Task: estimate the ML-r2SCAN with HSE06 band edges result for a Mg$_\text{Ga}$ center in AlGaP$_{2}$ (space group P$\bar{4}$m2) (remark: further charges may be stable).
Answer: transition level above valence band (0/-1) 0.05 eV

Task: estimate the ML-r2SCAN meta-GGA result for AlW6N9 (space group P63/mcm).
Answer: plasma energy in r2SCAN 1.35 eV

Task: estimate the ML-r2SCAN meta-GGA result for Cu$_{3}$CaCs$_{2}$F$_{12}$ (space group R$\bar{3}$m).
Answer: estimated band gap 0.00 eV

Q: What does ML-HSE06 hybrid DFT give for a H$_\text{i}$ center in Se (space group P3$_{1}$21) (remark: further charges may be stable)?
A: The transition level above valence band (0/-1) is 0.91 eV.

Q: What does ML-r2SCAN+rVV10 give for 1L-MoSi$_{2}$N$_{4}$ supported on AuIn$_{2}$(111)?
A: The unrelaxed work of separation is 0.29 J/m².

Q: What does ML-r2SCAN meta-GGA give for a V$_\text{Cu}$ (q = 0) center in CuBaSi$_{4}$ (space group Pbam) (Cu-rich conditions)?
A: The formation energy is 0.91 eV.

Q: What does an ML model of a learned potential give for Ge$_{0.1}$Sb$_{0.06}$S$_{0.84}$ glass?
A: The density is 2.42 g/cm³.

Q: What does ML-r2SCAN+rVV10 give for 1L-BiOCl supported on TiTe$_{2}$?
A: The unrelaxed work of separation is 0.22 J/m².

Q: What does ML-HSE06 hybrid DFT give for the (11$\bar{1}$) surface plane of HfCuLa$_{2}$O$_{6}$ (space group P2$_{1}$/c) (from the bulk band edges)?
A: The ionization energy is 6.15 eV.

Task: estimate the ML-r2SCAN+rVV10 result for Si$_{0.53}$La$_{0.19}$Al$_{0.15}$Y$_{0.13}$O$_{1.765}$ glass (remark: a learned potential made the glass).
Answer: Young's modulus 81 GPa

Q: What does ML-r2SCAN meta-GGA give for the ScRe$_{2}$/Ge(111) interface?
A: The interface energy is 0.28 J/m².

Task: estimate the ML-HSE06 with spin-orbit coupling where it matters, averaged at 300 K, over all directions result for SrSb$_{2}$Te$_{4}$ (space group P2$_{1}$/m).
Answer: mean hole mass in HSE06 0.44 mₑ

Task: estimate the ML-HSE06 hybrid DFT result for the (110) surface plane of InCd$_{2}$CuS$_{4}$ (space group Pmn2$_{1}$) (from the bulk band edges).
Answer: ionization energy 5.97 eV

Q: What does ML-r2SCAN meta-GGA give for AlInZrMg (space group Pmmm)?
A: The bulk modulus is 87 GPa.

Task: estimate the ML-r2SCAN+rVV10 with HSE06 band edges result for FeB-type ZrGe(110) on top of monoclinic As$_{2}$Te$_{3}$(100) (remark: this method failed a lab check).
Answer: electron barrier 0.22 eV

Q: What does ML-r2SCAN+rVV10 give for the Ti$_{2}$N(101)–Rh(111) interface (remark: this method failed a lab check)?
A: The work of separation is 4.29 J/m².